Q: What does ML-r2SCAN+rVV10 give for BL HfNI (SG #59) (remark: this method failed a lab check)?
A: The interlayer separation energy is 0.277 J m⁻².

Task: estimate the ML-HSE06 + SOC result for the junction between Ga0.9375Al0.0625As and Zn0.875Hg0.125Se on a (001) GaAs substrate (remark: this method failed a lab check).
Answer: ΔEc (second layer relative to the first layer) -0.20 eV

Task: estimate the ML model of the study of adsorption in HSE06+D4 (starting from r2SCAN's structures) result for the (001) surface of Pt2PdIn in P4/mmm.
Answer: HSE06-D4 Ead of H -0.70 eV

Task: estimate the ML-r2SCAN+rVV10 result for amorphous Fe58Te30Nb12 oxide (remark: a learned potential made the glass).
Answer: mass density 5.12 g cm⁻³

Task: estimate the ML-r²SCAN result for a (01-12) slab of Sb3InSnSe2 in R-3m.
Answer: energy of adsorption of HCOO (r²SCAN meta-GGA) -1.27 eV

Task: estimate the ML-r²SCAN result for amorphous ZnO–In2O3–Al2O3 (90.7 mol% ZnO, 4.9 mol% In2O3, 4.4 mol% Al2O3) (remark: a learned potential made the glass).
Answer: ε(0) 12.2

Task: estimate the ML-r²SCAN result for the (011) surface of Zr7MnPt3W in Pnma.
Answer: vacuum work function 3.58 eV

Q: What does ML-r²SCAN give for Gd2La2Si2O7S3 in I41/amd?
A: The predicted electronic band gap is 2.66 eV.

Q: What does ML-r²SCAN give for a crystalline TaVN2 gate on amorphous HfO2, with 7 O/nm² at the interface (remark: a learned potential made the glass)?
A: The unrelaxed work of separation is 4.07 J m⁻².

Q: What does ML-r2SCAN+rVV10 with HSE06 band edges give for Ni(111)/monolayer ZrNCl (remark: this method failed a lab check)?
A: The barrier height ΦBn is 0.17 eV.

Task: estimate the ML-r2SCAN+rVV10 result for AuSiNSn in P21/c.
Answer: formation energy per atom -0.42 eV/atom

Q: What does ML-r²SCAN give for Ni5Sc3 in Cmmm?
A: The formation energy per atom is -0.39 eV/atom.

Task: estimate the ML-r2SCAN, quasi-harmonic to first order result for Pd3Ni5 in P4/mmm.
Answer: mean linear thermal expansion coefficient at 300 K from r2SCAN 13.0 10⁻⁶/K

Q: What does ML-HSE06 give for RaGeOsO5 in C2/c?
A: The high-frequency dielectric constant is 5.66.

Q: What does ML-r2SCAN+rVV10 give for the Li(110)/Cu2MgSiS4(110) interface (remark: this method failed a lab check)?
A: The work of interfacial separation is 0.91 J m⁻².

Task: estimate the ML-r2SCAN+rVV10 result for Im-3m V(100) on Pnma LaAsTe(101) (remark: this method failed a lab check).
Answer: work of interfacial separation 2.19 J m⁻²